{"formula": "Sr3Ag7Ge4 (strontium silver germanide)", "sg": "C2/m", "case": "Ag–Ge antisite pair, charge: 0", "xc": "ML-r²SCAN", "formation energy of a close antisite pair [eV]": 0.11}
{"formula": "In0.125Al0.5Ga0.375P/InAs on InP(001)", "xc": "ML-HSE06 + SOC", "remark": "this method failed a lab check", "valence band step from the second layer to the first layer [eV]": -0.50}
{"formula": "Mg4PoSe3", "sg": "C2/m", "case": "(31-1) surface, from the bulk band edges", "xc": "ML-HSE06", "E_vac − E_VBM [eV]": 4.68}
{"formula": "Pb2MgMoO6 (lead magnesium molybdenum oxide)", "sg": "Ibca", "xc": "ML-r²SCAN+U and HSE06", "ε_inf": 5.14}
{"formula": "MgIr2P (magnesium iridium phosphide)", "sg": "P-6", "xc": "ML-r²SCAN, quasi-harmonic to first order", "average linear CTE at 300 K (r2SCAN) [ppm/°C]": 9.7}
{"formula": "Mn3CoSe4 (manganese cobalt selenide)", "sg": "Pmc21", "case": "(010) facet", "xc": "ML-r²SCAN", "E_vac − E_VBM [eV]": 5.65}
{"formula": "FePtRh2O6 (iron platinum rhodium oxide)", "sg": "Cmmm", "xc": "ML-HSE06", "estimated band gap [eV]": 0.47}
{"formula": "Co(0001) on HfSi2(101) (C49 structure)", "xc": "ML-r²SCAN+rVV10", "remark": "this method failed a lab check", "ideal work of separation (W_sep) [J m⁻²]": 3.70}
{"formula": "Ca3Sb4 (calcium antimonide)", "sg": "Cmcm", "xc": "ML-r²SCAN+rVV10", "shear modulus G [GPa]": 22.2}
{"formula": "bilayer Ca2CuO2Cl2", "xc": "ML-r²SCAN+rVV10", "remark": "this method failed a lab check", "interfacial work of separation [J m⁻²]": 0.308}
{"formula": "Ga3Ni9C2As", "sg": "P-3m1", "xc": "ML-r²SCAN", "bare plasma frequency ω_pl [eV]": 3.22}
{"formula": "CaCr2O4", "sg": "Pnma", "xc": "ML-r²SCAN+U and HSE06", "static k value": 10.8}